Estimates, from a fitted model

Columns: ML-estimated band-gap energy [eV]; ML-estimated formation enthalpy [eV/atom]; ML-estimated thermal conductivity [W m⁻¹ K⁻¹]
CsAg₂NiO₆: 1.2 -0.68 2.91
Na₂Si₄Ir₂O₁₃: 1.7 -2.3 4.74
Cs2AgBr2F0.6I0.4: 3.4 -1.7 0.247
Na₂Ga₂Ge₀.₈₅Si₀.₁₅S₆: 3.3 -1.0 1.38
KBeSb: 1.4 -0.32 8.6
SrKNO₄: 4.7 -1.7 1.48
BeP₂: 1.7 -0.44 37.9
Bi₂.₉₉Nb₀.₀₁B₅O₁₂: 3.4 -2.2 2.61
Cu0.635Ga0.6Si0.0234Sn0.3666S2: 1.7 -0.67 1.76
Ce0.06Pr0.94BiAs2O8: 3.7 -2.0 1.89
Li₁.₂Na₁.₈SmBr₆: 4.8 -2.0 0.56
NbSn₂BrO₇: 3.3 -2.0 2.23
Ag₃Ta₂AsS₁₁: 1.7 -0.49 0.83
BaH₃MnO₃: 3.4 -1.7 1.90
Cs₂TiAg₂Te₃.₉₂S₀.₀₈: 1.5 -0.8 0.434
TaS4: 1.1 -0.71 3.82
KClO: 3.7 -1.2 1.20
Cs2AgBiBr2.4I3.6: 2.1 -1.1 0.297
LaBi₀.₉₆Lu₀.₀₄Fe₂O₆: 2.0 -2.2 2.75
Na₂AgP: 1.2 -0.38 1.54
Si₀.₀₁Ge₀.₉₉: 0.72 -0.03 18.9
CdAl₂GeP₄: 2.2 -0.45 13.8
Ga4Ni2SnPt2Se14: 1.1 -0.55 1.64
N₂Mo: 1.5 -0.25 56
GeNiN₂: 1.8 -0.08 26.5
Ga1.57Sb0.43Te0.3: 0.60 -0.17 12.9
Ba₀.₁Ca₀.₉SnO₃: 4.5 -2.6 3.58
Ba₂PCd₂O₈: 3.6 -2.3 1.63
LiSbTe₃: 0.50 -0.37 1.75
AgGa₀.₃₈In₀.₆₂Te₂ (I4̄2d, No. 122): 1.1 -0.30 1.18
Al₀.₈₂Ga₀.₁₈P: 2.5 -0.75 24.2
TlAs(PS₃)₂: 2.3 -0.35 0.90